Estimates for ideal, clean interfaces

{"formula": "Pnma TiSi(001) on P-3m1 PtSe2(0001)", "xc": "surrogate r2SCAN+rVV10", "ideal work of separation (W_sep) [J m⁻²]": 1.16}
{"formula": "Pm-3m TaIr3(111) on I4/mcm V5Si3(101)", "xc": "surrogate r2SCAN+rVV10", "ideal work of separation (W_sep) [J m⁻²]": 5.14}
{"formula": "rhombohedral LaCuO3(01-12)/orthorhombic calcium titanate (010)", "xc": "surrogate r2SCAN+rVV10", "remark": "this method failed a lab check: work of separation", "ideal work of separation (W_sep) [J m⁻²]": 3.09}
{"formula": "rhombohedral Ti5Al2C3(0001)/hexagonal thulium(10-11)", "xc": "surrogate r2SCAN+rVV10", "ideal work of separation (W_sep) [J m⁻²]": 3.03}
{"formula": "monoclinic dicopper tin trisulfide (010)/monoclinic copper germanium selenide (010)", "xc": "surrogate r2SCAN+rVV10", "ideal work of separation (W_sep) [J m⁻²]": 1.2}
{"formula": "tetragonal TaRu(111)/cubic TmIn3(110)", "xc": "surrogate r2SCAN+rVV10", "ideal work of separation (W_sep) [J m⁻²]": 3.4}
{"formula": "tetragonal TiAlN2(001) [rock salt (100)]/tetragonal Hf2Ge(211)", "xc": "surrogate r2SCAN+rVV10", "ideal work of separation (W_sep) [J m⁻²]": 2.59}
{"formula": "Fd-3m LuRh2(100) on P-421m AgYTe2(001)", "xc": "surrogate r2SCAN+rVV10", "remark": "this method failed a lab check: work of separation", "ideal work of separation (W_sep) [J m⁻²]": 1.67}
{"formula": "Pm-3m LaMg(110) on I4/mcm Ni2B(101)", "xc": "surrogate r2SCAN+rVV10", "ideal work of separation (W_sep) [J m⁻²]": 3.37}
{"formula": "I4/mmm HfH2(101) on Pm-3m TbZn(110)", "xc": "surrogate r2SCAN+rVV10", "ideal work of separation (W_sep) [J m⁻²]": 2.21}
{"formula": "hexagonal niobium diboride (0001)/hexagonal titanium aluminum carbide 312 (0001)", "xc": "surrogate r2SCAN+rVV10", "ideal work of separation (W_sep) [J m⁻²]": 7.42}
{"formula": "rhombohedral zinc hexafluorostannate (01-12)/tetragonal Ag2BaGeS4(110)", "xc": "surrogate r2SCAN+rVV10", "ideal work of separation (W_sep) [J m⁻²]": 0.4}
{"formula": "tetragonal rubidium azide (112)/hexagonal molybdenum diselenide (0001)", "xc": "surrogate r2SCAN+rVV10", "ideal work of separation (W_sep) [J m⁻²]": 0.23}
{"formula": "C2/m TaSb2(001) on R-3m RbDyS2(0001)", "xc": "surrogate r2SCAN+rVV10", "remark": "this method failed a lab check: work of separation", "ideal work of separation (W_sep) [J m⁻²]": 0.37}
{"formula": "rhombohedral trinickel diselenide (11-20)/cubic palladium diarsenide (110)", "xc": "surrogate r2SCAN+rVV10", "ideal work of separation (W_sep) [J m⁻²]": 2.61}
{"formula": "film of ruthenium(0001) on zircon-type hafnium silicate (100)", "xc": "surrogate r2SCAN+rVV10", "remark": "this method failed a lab check: a work of adhesion's change between two substrates", "separation work [J m⁻²]": 0.99}
{"formula": "film of lead(111) on indium oxide (0001) (corundum type)", "xc": "surrogate r2SCAN+rVV10", "remark": "this method failed a lab check: a work of adhesion's change between two substrates", "separation work [J m⁻²]": 0.96}
{"formula": "cubic gold(100)/monoclinic Gd3BiO3(20-1)", "xc": "surrogate r2SCAN+rVV10", "remark": "this method failed a lab check: work of separation", "ideal work of separation (W_sep) [J m⁻²]": 2.18}
{"formula": "Os(0001) on SiO2(111) (α-cristobalite structure)", "xc": "surrogate r2SCAN+rVV10", "remark": "this method failed a lab check: a work of adhesion's change between two substrates", "separation work [J m⁻²]": 0.94}
{"formula": "rhombohedral rubidium iodate (11-20)/rhombohedral KDyS2(10-14)", "xc": "surrogate r2SCAN+rVV10", "ideal work of separation (W_sep) [J m⁻²]": 0.51}
{"formula": "hexagonal CoSn(10-10)/cubic TiRe(111)", "xc": "surrogate r2SCAN+rVV10", "ideal work of separation (W_sep) [J m⁻²]": 4.01}
{"formula": "cubic sodium chloride (100)/trigonal Sm2O2Se(01-11)", "xc": "surrogate r2SCAN+rVV10", "ideal work of separation (W_sep) [J m⁻²]": 0.45}
{"formula": "orthorhombic ZrPtGe(100)/tetragonal Cr5B3(101)", "xc": "surrogate r2SCAN+rVV10", "ideal work of separation (W_sep) [J m⁻²]": 4.38}
{"formula": "hexagonal LaCu2(0001)/cubic rubidium calcium fluoride (100)", "xc": "surrogate r2SCAN+rVV10", "remark": "this method failed a lab check: work of separation", "ideal work of separation (W_sep) [J m⁻²]": 0.49}